Zn (0001)/SnO2 (110) interface
functional: ML-r2SCAN+rVV10 with HSE06 band edges
n-type Schottky barrier height: -0.43 eV

Ca (111)/α-cristobalite-structured SiO2 (101) interface
functional: ML-r2SCAN+rVV10 with HSE06 band edges
n-type Schottky barrier height: 2.08 eV

Sb (0001)/KMgF3 (110) interface
functional: ML-r2SCAN+rVV10 with HSE06 band edges
n-type Schottky barrier height: 3.88 eV

Mo(110) on GaN(10−10) (wurtzite structure)
functional: ML-r2SCAN+rVV10 with HSE06 band edges
n-type Schottky barrier height: 1.13 eV

Cu (111)/Cu2O (111) interface
functional: ML-r2SCAN+rVV10 with HSE06 band edges
n-type Schottky barrier height: 0.96 eV

Co (0001)/LiGaO2 (100) interface
functional: ML-r2SCAN+rVV10 with HSE06 band edges
n-type Schottky barrier height: 1.72 eV

Cd (0001)/BaO (110) interface
functional: ML-r2SCAN+rVV10 with HSE06 band edges
n-type Schottky barrier height: 0.68 eV

Au (001)/KMgF3 (110) interface
functional: ML-r2SCAN+rVV10 with HSE06 band edges
n-type Schottky barrier height: 4.15 eV

Hf (0001)/ZrO2-terminated BaZrO3 (001) interface
functional: ML-r2SCAN+rVV10 with HSE06 band edges
n-type Schottky barrier height: 0.65 eV

Cu(001) on InTaO4(010) (wolframite structure)
functional: ML-r2SCAN+rVV10 with HSE06 band edges
n-type Schottky barrier height: 1.85 eV

Ta (110)/KCl (001) interface
functional: ML-r2SCAN+rVV10 with HSE06 band edges
n-type Schottky barrier height: 1.86 eV

TiAl(101) on KMgF3(110) (cubic perovskite structure)
functional: ML-r2SCAN+rVV10 with HSE06 band edges
n-type Schottky barrier height: 2.70 eV

Al (111)/Sc2O3 (110) interface
functional: ML-r2SCAN+rVV10 with HSE06 band edges
n-type Schottky barrier height: 1.45 eV

V(110) on MgF2(110) (rutile structure)
functional: ML-r2SCAN+rVV10 with HSE06 band edges
n-type Schottky barrier height: 2.61 eV

Nb(110) on BN(0001) (layered boron nitride structure)
functional: ML-r2SCAN+rVV10 with HSE06 band edges
n-type Schottky barrier height: 2.60 eV

RuAl (110)/HfGeO4 (001) interface
functional: ML-r2SCAN+rVV10 with HSE06 band edges
n-type Schottky barrier height: 2.03 eV

Sc(0001) on PbWO4(101) (scheelite structure)
functional: ML-r2SCAN+rVV10 with HSE06 band edges
n-type Schottky barrier height: 1.08 eV

La (111)/ZnO (11−20) interface
functional: ML-r2SCAN+rVV10 with HSE06 band edges
n-type Schottky barrier height: -0.25 eV

Au(111) on ZnWO4(010) (wolframite structure)
functional: ML-r2SCAN+rVV10 with HSE06 band edges
n-type Schottky barrier height: 1.33 eV

Re (0001)/corundum-structured Ga2O3 (01−12) interface
functional: ML-r2SCAN+rVV10 with HSE06 band edges
n-type Schottky barrier height: 1.29 eV

Fe (110)/LaOBr (001) interface
functional: ML-r2SCAN+rVV10 with HSE06 band edges
n-type Schottky barrier height: 1.29 eV

AgMg(110) on ZrO2(100) (polar orthorhombic hafnia structure)
functional: ML-r2SCAN+rVV10 with HSE06 band edges
n-type Schottky barrier height: 1.00 eV

Rh (111)/NaCl (001) interface
functional: ML-r2SCAN+rVV10 with HSE06 band edges
n-type Schottky barrier height: 2.98 eV

Sn (100)/β-silicon nitride-structured Si3N4 (0001) interface
functional: ML-r2SCAN+rVV10 with HSE06 band edges
n-type Schottky barrier height: 3.84 eV